Surrogate-model predictions for possibly hypothetical materials.

We ran ML-r²SCAN+rVV10 with HSE06 band edges on Cr(100)/single-layer MoSe<sub>2</sub> (remark: this method failed a lab check) and found that its electron barrier height is 0.77 eV. We ran ML-r²SCAN+rVV10 on amorphous Al40Hf32Zr28 oxide (remark: a learned potential made the glass) and found that its density is 6.18 g/cm3. When a-Co<sub>25</sub>Fe<sub>40</sub>B<sub>35</sub> is calculated with ML-r2SCAN (remark: a learned potential made the glass), the density is 7.36 g/cm3. When Cs1 Mn4 P5 Sr3 [P3<sub>1</sub>12] is calculated with ML-HSE06, the predicted electronic band gap is 1.30 eV. When the cubic HfIr<sub>3</sub>(111)/orthorhombic TiP<sub>2</sub>S<sub>6</sub>(100) interface is calculated with ML-r²SCAN+rVV10 with HSE06 band edges (remark: this method failed a lab check), the electron barrier height is 0.68 eV. We ran ML-r²SCAN with HSE06 band edges on Be<sub>Sc</sub> in Ba1 S4 Sc2 [Pnma] (in the growth that favours it most) (remark: further charges may be stable) and found that its energy of defect formation with the Fermi level at the gap centre is 1.08 eV. When Li2 Mg2 O3 (11-1) [P2<sub>1</sub>/c] is calculated with ML-r2SCAN, the E<sub>vac</sub> − E<sub>VBM</sub> is 4.50 eV. When As1 O8 Sc1 Ti2 [C222] is calculated with ML-HSE06, the ΔH<sub>f</sub> is -2.69 eV atom⁻¹.